{"formula": "erbium titanium copper germanide Er₈Ti₃CuGe₁₆", "sg": "Amm2, #38", "xc": "ML-r²SCAN", "average interband ε₂ between 800 and 2500 nm": 37.0}
{"formula": "KPdGe", "sg": "P21/c", "xc": "ML-r²SCAN", "average interband ε₂ between 800 and 2500 nm": 20.9}
{"formula": "intermetallic Pd₆PtZn", "sg": "P4/mmm, #123", "xc": "ML-r²SCAN", "average interband ε₂ between 800 and 2500 nm": 55.0}
{"formula": "ZrRu₂SiC", "sg": "Cmcm, #63", "xc": "ML-r²SCAN", "average interband ε₂ between 800 and 2500 nm": 32.1}
{"formula": "Y₄AsNSe₂", "sg": "P2/m, #10", "xc": "ML-r²SCAN", "average interband ε₂ between 800 and 2500 nm": 11.5}
{"formula": "Ca3Co4Si4", "sg": "I-43m", "xc": "ML-r²SCAN", "average interband ε₂ between 800 and 2500 nm": 28.2}
{"formula": "TaAuMnGa", "sg": "F-43m", "xc": "ML-r²SCAN", "average interband ε₂ between 800 and 2500 nm": 29.7}
{"formula": "Y2HgRh", "sg": "P21/m", "xc": "ML-r²SCAN", "average interband ε₂ between 800 and 2500 nm": 36.4}
{"formula": "magnesium nickel zinc germanide MgNiZnGe₂", "sg": "I4̄m2, #119", "xc": "ML-r²SCAN", "average interband ε₂ between 800 and 2500 nm": 24.9}
{"formula": "barium gallium silicide BaGaSi", "sg": "F4̄3m, #216", "xc": "ML-r²SCAN", "average interband ε₂ between 800 and 2500 nm": 10.4}
{"formula": "intermetallic Co₂Al₃", "sg": "P3̄m1, #164", "xc": "ML-r²SCAN", "average interband ε₂ between 800 and 2500 nm": 20.9}
{"formula": "MgTiZn", "sg": "Imma", "xc": "ML-r²SCAN", "average interband ε₂ between 800 and 2500 nm": 37.8}
{"formula": "Zr8P3CS3", "sg": "R-3m", "xc": "ML-r²SCAN", "average interband ε₂ between 800 and 2500 nm": 38.6}
{"formula": "Ag3Tl5", "sg": "Pmma", "xc": "ML-r²SCAN", "average interband ε₂ between 800 and 2500 nm": 60.2}
{"formula": "intermetallic La₆CoNiSn₂", "sg": "I4/mmm, #139", "xc": "ML-r²SCAN", "average interband ε₂ between 800 and 2500 nm": 28.4}
{"formula": "intermetallic NbWCo₆", "sg": "P4/mmm, #123", "xc": "ML-r²SCAN", "average interband ε₂ between 800 and 2500 nm": 36.6}